ML estimates for materials that may not exist (not first-principles results).

We ran ML-r2SCAN+rVV10 on the (310) surface of La₃Pt₄In₇ (C2/m) and found that its work function is 3.83 eV.